# Output of a DFT surrogate for real and hypothetical materials (not simulated directly)

ML-DFT (r2SCAN) run on Ca2PdPt4Ga3 [P-4m2] finished: cohesive energy with spin-orbit coupling = 4.58 eV/atom
ML-r2SCAN+rVV10 run on mercury titanium selenide (HgTiSe) [I4/m] finished: bulk over shear modulus = 3.29